Rough figures, taken from calculations and perturbed at random.

According to approximate hybrid DFT (HSE06), the binding energy (positive if they attract) (between neutral defects) for P on Ge's site next to P on Ge's site in α-quartz GeO2 (P3121) (remark: the host may rearrange around P_Ge–P_Ge(0)) equals about 1.8 eV.
In the approximate hybrid DFT (HSE06) description of the complex formed by a substitutional C impurity at the As site and a substitutional C impurity at the As site in CuAu-type In₀.₅Ga₀.₅As (atomically ordered alloy), the transition level above valence band (+2/-2) is about 0.25 eV.
Modelling the complex formed by a substitutional Al impurity at the Zr site and a substitutional W impurity at the Hf site in ordered Hf₀.₅Zr₀.₅O₂ (Pc, atomically ordered alloy) (remark: some electrons of Al_Zr–W_Hf(-4) may be the host's own) with approximate PBE0, one finds that the transition level above valence band (-3/-4) is 5.37 eV.
For Se substituting for Ge at the interface between GaAs and the Ge(001) substrate (sheet concentration of 1.55×10¹⁴ atoms/cm²), the segregation energy (from the interior of Ge) at the approximate hybrid DFT (HSE06) level of theory is -0.53 eV.
Modelling the Sb_Si defect at film site 1 of Si/a-Ti₀.₅₀Si₀.₅₀ interface sample 10 (coordination environment: 1 Ti, 3 Si) with approximate r²SCAN (Ansatz, unrelaxed, k points: 2, spin orbit: False), one finds that the segregation energy from the bulk is about -0.66 eV.
The segregation energy (from the interior of GaN) for Al in place of Ga or In at the interface of In0.25Ga0.75N on GaN(0001) (2.85×10¹⁴ per cm²), according to approximate hybrid DFT (HSE06), is 0.01 eV.
System: Si on Zn's site next to Si on Zn's site in wurtzite ZnO (P63mc) (remark: Si_Zn–Si_Zn(+4) may not be converged); functional: approximate hybrid DFT (HSE06); binding energy (positive if they attract) (between neutral defects): about -1.8 eV.
In the approximate hybrid DFT (HSE06) description of C on O's site next to Si on Al's site in alpha-Al2O3 (R-3c), the binding energy (positive if they attract) (between neutral defects) is about 5.4 eV.
When C on Ga's site next to Zn on Ga's site in wurtzite GaN (P63mc) is treated with approximate hybrid DFT (HSE06), the binding energy (positive if they attract) (between neutral defects) is 3.5 eV.
The approximate DFT (r2SCAN) migration barrier (in all three dimensions) for migration of the Si interstitial in diamond-cubic C (charge state 0, unpaired electrons: 2) (remark: If the spin changes on the way, to 0 unpaired electrons, the barrier in r2SCAN could be as low as 4.75 eV; If the spin changes on the way, to 0 unpaired electrons, the barrier in HSE06 could be as low as 4.83 eV, or lower if opposite spins part) is about 6.48 eV.
With approximate DFT (r2SCAN), the activation energy of diffusion for W-vacancy-assisted migration of W-site Si in bcc W is 5.40 eV.
For the Co Σ11(113) grain boundary with Si substituted at the tight site, the approximate DFT (r2SCAN) segregation energy per defect is 0.29 eV.
Using approximate hybrid DFT (HSE06), we find that the transition level above valence band (+2/0) for the complex formed by a substitutional F impurity at the O site and a substitutional Si impurity at the La site in A-La₂O₃ is 4.24 eV.
The approximate hybrid DFT (HSE06) functional places the transition level above valence band (+1/0) for the complex formed by a substitutional Se impurity at the P site and a substitutional Sn impurity at the In site in zinc-blende InP at about 1.29 eV.
When the junction between the In₀.₅Al₀.₅As layer and the underlying (001)-oriented InP is treated with approximate DFT (r2SCAN), the conduction band offset (In0.5Al0.5As less InP) is 0.2 eV.
